Surrogate-model predictions

rutile germanium(IV) oxide, F–Nb complex (F_O–Nb_Ge)
functional: ML-predicted HSE06
E_b (positive means attraction) for (F_O-Nb_Ge)²⁺ formed from F_O⁺ + Nb_Ge⁺: -0.4 eV

C (space group Fd-3m), P on C's site next to interstitial Cu
functional: ML-predicted HSE06
E_b (positive means attraction) for p-type limit, E_F = E_v: -1.3 eV

indium gallium zinc oxide (space group P2/m), Ta–Zn complex (Ta_In–Zn_Ga), an ordered alloy
functional: ML-predicted HSE06
E_b (positive means attraction) for neutral defects: 3.05 eV

4H-carborundum, Cl–O complex (Cl_C–O_Si)
functional: surrogate HSE06
E_b (positive means attraction) for (Cl_C-O_Si)⁻ formed from Cl_C⁻ + O_Si⁰: 4.23 eV

elemental silicon-I, Se–Co complex (Se_Si–Co_i)
functional: surrogate HSE06
E_b (positive means attraction) for (Se_Si-Co_i)²⁺ formed from Se_Si⁺ + Co_i⁺: -0.22 eV

BN (space group F-43m), Zr on B's site next to interstitial Be
functional: ML-HSE06
E_b (positive means attraction) for (Zr_B-Be_i)⁺ formed from Zr_B⁺ + Be_i⁰: 1.82 eV

monoclinic HfO2 (space group P21/c), F on O's site next to interstitial Ni
functional: ML-HSE06
E_b (positive means attraction) for neutral defects: 0.76 eV

alpha-quartz silicon(IV) oxide (space group P3221), Ag–S complex (Ag_Si–S_O)
functional: estimated HSE06
E_b (positive means attraction) for neutral defects: 4.32 eV

w-aluminium nitride, Fe–Mn complex (Fe_Al–Mn_Al)
functional: surrogate HSE06
E_b (positive means attraction) for (Fe_Al-Mn_Al)⁰ formed from Fe_Al⁰ + Mn_Al⁰: 0.23 eV

rock-salt magnesium monoxide, Sn–N complex (Sn_Mg–N_i)
functional: estimated HSE06
E_b (positive means attraction) for E_F = E_v + E_g/2: 1.49 eV

alpha-aluminum(III) oxide, Cl–Cu complex (Cl_i–Cu_i)
functional: estimated HSE06
E_b (positive means attraction) for (Cl_i-Cu_i)⁴⁺ formed from Cl_i⁺ + Cu_i³⁺: -0.71 eV

β-Ga2O3 (space group C2/m), Ca on Ga's site next to Mg on Ga's site
functional: ML-HSE06
E_b (positive means attraction) for E_F = E_v + E_g/2: -0.47 eV

wurtzite ZnO (space group P63mc), Nb on Zn's site next to interstitial Li
functional: estimated HSE06
E_b (positive means attraction) for (Nb_Zn-Li_i)²⁺ formed from Nb_Zn⁺ + Li_i⁺: -0.47 eV

wurtzite gallium mononitride (space group P63mc), H–O complex (H_i–O_i)
functional: ML-estimated HSE06
E_b (positive means attraction) for p-type limit, E_F = E_v: 0.56 eV

ZB gallium monoarsenide, Be–P complex (Be_Ga–P_As)
functional: ML-HSE06
E_b (positive means attraction) for (Be_Ga-P_As)⁻ formed from Be_Ga⁻ + P_As⁰: -0.01 eV

rutile SnO2 (space group P42/mnm), Ga on Sn's site next to interstitial Na
functional: ML-estimated HSE06
E_b (positive means attraction) for (Ga_Sn-Na_i)⁰ formed from Ga_Sn⁻ + Na_i⁺: 0.71 eV